Estimates for ideal, clean interfaces

Q: What does ML-estimated r2SCAN+rVV10 give for Tc(0001) deposited on ScGe(001)?
A: The W_sep is 3.24 J/m2.

Task: estimate the ML-estimated r2SCAN+rVV10 result for BaCu2Se2(101) deposited on Ge2Sb2Te5(0001).
Answer: W_sep 0.41 J/m2